These calculated values have been blurred a little, so none is exact

Compound; Case; Theory; Result
α-Al2O3; Al-site Ca adjacent to an O vacancy (Ca(Al)–V(O)); approximate HSE06; pairing energy (Ca(Al)⁻ + V(O)²⁺ -> (Ca(Al)-V(O))⁺, energy released on pairing) 2.12 eV
α-quartz SiO2; O-site F adjacent to the H interstitial (F(O)–H(i)); approximate HSE06; pairing energy (F(O)⁻ + H(i)⁻ -> (F(O)-H(i))²⁻, energy released on pairing) -0.35 eV